Estimated by a model fitted to DFT

Formula & Symmetry & Case & Method & Remark & Result \\
\hline
wurtzite BeO & - & Ge-W pair (Ge_Be–W_Be) & surrogate DFT-HSE06 & shallow levels aren't counted & charge-state transition level (-/2-) referenced to the VBM 7.91 eV \\
2H-WSe2 & - & F-Na pair (F_Se–Na_W) & estimated DFT-HSE06 & shallow levels aren't counted & charge-state transition level (0/-) referenced to the VBM 0.44 eV \\
cubic diamond (C) & - & Be-Na pair (Be_C–Na_i) & ML-predicted DFT-HSE06 & shallow levels aren't counted & charge-state transition level (+/0) referenced to the VBM 0.56 eV \\
zinc-blende GaAs & F-43m & Li on Ga's site next to Y on Ga's site & ML-predicted DFT-HSE06 & shallow levels aren't counted & charge-state transition level (-/2-) referenced to the VBM 0.36 eV \\
α-quartz GeO2 & - & N-Te pair (N_O–Te_O) & estimated DFT-HSE06 & shallow levels aren't counted & charge-state transition level (4+/3+) referenced to the VBM 0.13 eV \\
diamond cubic Si & - & As-Pd pair (As_Si–Pd_Si) & surrogate DFT-HSE06 & shallow levels aren't counted & charge-state transition level (+/0) referenced to the VBM 0.55 eV \\
tungstenite (WS2) & #194 & Zr-vacancy pair (Zr_W–V_S) & estimated DFT-HSE06 & shallow levels aren't counted & charge-state transition level (0/-) referenced to the VBM 0.12 eV \\
zinc-blende InP & - & As-Cu pair (As_P–Cu_In) & estimated DFT-HSE06 & shallow levels aren't counted & charge-state transition level (0/-) referenced to the VBM 0.32 eV \\